Pb2BeO2I2 (C2/m, No. 12) by ML-r²SCAN+rVV10 => hole mass 1.0 m₀
amorphous Ca46Si35Al19 oxynitride with 28% N by ML-r²SCAN with HSE06's shift (remark: a learned potential made the glass; this method failed a lab check) => predicted optical band gap (Tauc) 4.8 eV
junction between InxAl1−xAs (x = 0.3125) and CdS grown on InP(110) by ML-HSE06 + spin-orbit coupling (remark: this method failed a lab check) => band offset VBM(first layer) − VBM(second layer) 1.2 eV
Ta5Ti2Co2Mo6W (R-3m, No. 166) by ML-r2SCAN => predicted band gap 0.0 eV
V4GePN2 (P-42m, No. 111) by ML-r2SCAN => plasma frequency 3.3 eV
Ni(111)/wurtzite-structured AlN(10−10) by ML-r²SCAN+rVV10 (remark: this method failed a lab check) => interfacial cleavage energy 2.6 J/m²
In0.1875Ga0.8125As0.5625P0.4375/Zn0.6875Cd0.3125S on GaAs(001) by ML-HSE06 + spin-orbit coupling (remark: this method failed a lab check) => band offset CBM(second layer) − CBM(first layer) -0.1 eV
HgCoAlGeP4 (P-421m, No. 113) by ML-HSE06 => predicted band gap 1.1 eV
CaO (Fm-3m, No. 225), H_{i} defect by an ML model of the study of a defect (r²SCAN, against HSE06's band edges, with one trapped carrier's self-interaction removed) (remark: further charges may be stable) => defect formation energy at mid-gap under the most favorable growth conditions 1.7 eV
CsScGeBr6 (P312) by ML-r²SCAN+rVV10 => hole mass 15 m₀
MnNb35N18(1 1 -1) (P1, No. 1) by ML-r2SCAN => surface energy per unit area 2.7 J/m²
BiOBr monolayer/Rh(100) interface by ML-r²SCAN+rVV10 => unrelaxed separation energy per unit area 0.8 J/m²
YbSe2 (I4/mcm, No. 140) by ML-r2SCAN => predicted band gap 0.0 eV
a-Mg0.19Si0.37B0.44 by ML-r2SCAN (remark: a learned potential made the glass) => dens. 3.3 g/cc
CrO2(100) on BiOCl(001) by ML-r²SCAN+rVV10 (remark: this method failed a lab check) => work of separation (WoS) 0.3 J/m²
ZnSnSbAs (Cc), Ir on Zn's site, in the growth that favours it most by ML-r²SCAN+rVV10 with HSE06 band edges (remark: further charges may be stable) => energy of defect formation with the Fermi level at the gap centre 2.6 eV
YCo4Ga (Cmmm, No. 65) by ML-r2SCAN => predicted band gap 0.0 eV
In0.875Ga0.125As/AlAs0.0625Sb0.9375 on InP(001) by ML-HSE06 + spin-orbit coupling (remark: this method failed a lab check) => band offset VBM(first layer) − VBM(second layer) -0.3 eV
CaHfO3 (R-3, No. 148), V_{O} defect by ML-HSE06 (remark: further charges may be stable) => (+1/0) charge transition level above the VBM 4.3 eV
GaTe monolayer/Ga(010) interface by ML-r²SCAN+rVV10 => unrelaxed separation energy per unit area 0.4 J/m²
a-Ge–N–H (35 at.% Ge, 35 at.% N and 30 at.% H, mass density 2.495 g cm⁻³) by ML-r²SCAN+rVV10 (remark: a learned potential made the glass) => Young modulus 141 GPa
Pd6Au5In (Immm) by ML-r2SCAN => modulus of elasticity in shear 42 GPa
KSbI4 (C2/c), (10-1) surface by ML-r²SCAN+rVV10 => surface energy per unit area 0.2 J/m²
Ti5B12Ir5Os2W2 (P-6m2, No. 187) by ML-r2SCAN => bulk elastic modulus 304 GPa